Surrogate-model predictions

Formula	Space group	System	Theory	Result
monoclinic HfO2	-	C on O's site next to P on Hf's site	ML-predicted HSE06	binding energy of the -3 complex 0.75 eV
crystalline InGaZnO4, with Ga and Zn ordered in rows	-	single Mn interstitial and one Cd atom in place of a host In atom on neighbouring sites	ML-predicted HSE06	neutral-state association energy 2.88 eV
SiO2	P3221	H migration by the interstitial mechanism, α-quartz, charge +1	surrogate r2SCAN	migration enthalpy 0.41 eV
4H-SiC	-	Be substituting for Si paired with H at a Si site	ML-predicted HSE06	fixed-charge binding energy for Be_Si(-2) + H_Si(-1) → Be_Si–H_Si(-3) -0.37 eV